Output of a DFT surrogate for possibly hypothetical materials (not calculations).

ML-HSE06 run on Pb6CdTeO10 in C2221, (011) surface, from the bulk band edges finished: ionization potential = 5.9 eV
ML-HSE06 run on NaAl5S8 in F-43m, (110) surface, from the bulk band edges finished: ionization potential = 6.5 eV
ML-HSE06 run on La2(CN2)3 in R-3c, (10-14)-oriented surface, from the bulk band edges finished: ionization potential = 6.7 eV
ML-HSE06 run on ordered Cs0.5Rb0.5K2P in R-3m, (0001)-oriented surface, from the bulk band edges finished: ionization potential = 1.8 eV
ML-r2SCAN+U run on CaHfSi4O10 in P4/ncc, (001)-oriented surface, from the bulk band edges finished: ionization potential = 4.0 eV
ML-r2SCAN+rVV10 run on TlNdP2O7 in P21/c, (110)-oriented surface, from the bulk band edges (remark: 4f levels left out) finished: ionization potential = 6.9 eV
ML-HSE06 run on Ba(OH)2·H2O in Pmc21, (010)-oriented surface, from the bulk band edges finished: ionization potential = 6.5 eV
ML-HSE06 run on BP3O9 in P21/c, (010)-oriented surface, from the bulk band edges finished: ionization potential = 11.1 eV
ML-HSE06 run on CoFeF6 in R-3, (11-20)-oriented surface, from the bulk band edges finished: ionization potential = 11.5 eV
ML-HSE06 run on SrCo2(PO4)2 in Pcca, (100) surface, from the bulk band edges finished: ionization potential = 7.1 eV
ML-HSE06 run on Cu2FeGeTe2Se2 in C2, (001)-oriented surface, from the bulk band edges finished: ionization potential = 5.4 eV
ML-r2SCAN+rVV10 run on NaCSO3F3 in R-3, (10-11) surface, from the bulk band edges finished: ionization potential = 8.3 eV
ML-r2SCAN run on NiCaO2 in R-3m, (0001)-oriented surface, from the bulk band edges finished: ionization potential = 4.3 eV
ML-r2SCAN run on ZnFe2O4 in P3m1, (01-11) surface, from the bulk band edges finished: ionization potential = 5.7 eV
ML-HSE06 run on Gd2TiO5 in Cmcm, (001)-oriented surface, from the bulk band edges finished: ionization potential = 5.3 eV
ML-r2SCAN+rVV10 run on InGa2P3 in Cc, (010)-oriented surface, from the bulk band edges finished: ionization potential = 5.4 eV